Co3CuRePt3S16 (space group No. 1)
functional: ML-HSE06 hybrid DFT
predicted band gap Eg: 0.04 eV

V2O3(WO4)2 (space group No. 15)
functional: ML-HSE06 hybrid DFT
predicted band gap Eg: 2.60 eV

LaErTeO6 (space group No. 163)
functional: ML-HSE06 hybrid DFT
remark: 4f levels left out
predicted band gap Eg: 5.27 eV

Ag2HgGeTe4 (space group No. 7)
functional: ML-HSE06 hybrid DFT
predicted band gap Eg: 0.73 eV